# Approximate values from a learned model for real and hypothetical materials (not first-principles results)

compound	symmetry	system	method	remark	result
ReRu on Al₂O₃	-	-	ML-DFT (r2SCAN)	a learned potential made the glass	W_sep (unrelaxed) 1.7 J/m2
film of Co(0001) on MoN-terminated MoN(112̄0)	-	-	ML-r²SCAN+rVV10	this method failed a lab check	work of separation 3.6 J/m2
C₉H₂₀Br₅N	No. 82	-	ML-r²SCAN+rVV10	-	average electron effective mass 1.4 m_e
Rh₃NiZn₄(103) surface	No. 139	-	an ML model of the study of adsorption in HSE06+D4 (starting from r²SCAN+rVV10's structures)	-	energy of adsorption of CO from the D4-corrected HSE06 hybrid functional -2.5 eV
Pr₂Al₉Ni₇Ge₇	No. 139	Ge vacancy diffusion, path: the easiest	ML-r²SCAN on a learned potential's paths	-	barrier height for migration 1.2 eV
MnSiSe4	P-1	-	ML-r²SCAN+rVV10	-	heat of formation -0.5 eV per atom
Cd₄SeTe₃	No. 160	-	ML-DFT (r2SCAN)	-	directionally averaged lattice thermal conductivity κ_l at room temperature for a monoisotopic composition (Peierls–Boltzmann equation, r2SCAN) 4 W/(m·K)
MgZnSe₂(101) surface	No. 8	from the bulk band edges	ML-hybrid DFT (HSE06)	-	ionization potential (IP) 6.6 eV